Within ML-r2SCAN+rVV10 and r2SCAN, AlGaAg2Se4 (space group #82) is found to have a total integrated IR intensity of 1650 km/mol.

Within ML-r2SCAN+U and HSE06, Al2Ba3O6 (space group #139) is found to have a total integrated IR intensity of 8437 km/mol.

RbBeNbO4 (space group P31c) was studied in ML-r2SCAN and HSE06, where its total integrated IR intensity equals 5921 km/mol.

La2S2CN2 (space group #164) was studied in ML-DFT (r2SCAN), where its total integrated IR intensity equals 7526 km/mol.

Within ML-DFT (r2SCAN), Cs2(NH3)H2 (space group I213) is found to have a total integrated IR intensity of 4808 km/mol.

YSeI (space group #59) was studied in ML-r2SCAN+rVV10 and r2SCAN, where its total integrated IR intensity equals 738 km/mol.

Within ML-DFT (r2SCAN), K3PaF8 (space group I4/mmm) is found to have a total integrated IR intensity of 2567 km/mol.

Within ML-DFT (r2SCAN), BiAl3Y3As3O18 (space group #14) is found to have a total integrated IR intensity of 22220 km/mol.

Within ML-DFT (r2SCAN), Li2TeP2O7 (space group Imma) is found to have a total integrated IR intensity of 10373 km/mol.

Lu2TmO4I (space group #123) was studied in ML-DFT (r2SCAN), where its total integrated IR intensity equals 5732 km/mol.

Within ML-DFT (r2SCAN), Nb2O5 (space group #19) is found to have a total integrated IR intensity of 13274 km/mol.

Within ML-DFT (r2SCAN), Ti3Hf3Rb2O13 (space group #38) is found to have a total integrated IR intensity of 25145 km/mol.

Within ML-r2SCAN+U and HSE06, ZnNd4O7 (space group Cmcm) is found to have a total integrated IR intensity of 9934 km/mol.

Sc2CaS4 (space group #62) was studied in ML-DFT (r2SCAN), where its total integrated IR intensity equals 5102 km/mol.

Within ML-r2SCAN+rVV10 and r2SCAN, LuPO4 (space group P21/c) is found to have a total integrated IR intensity of 4402 km/mol.

Within ML-r2SCAN+U+rVV10 and HSE06, Mn3NbSe4 (space group P-43m) is found to have a total integrated IR intensity of 980 km/mol.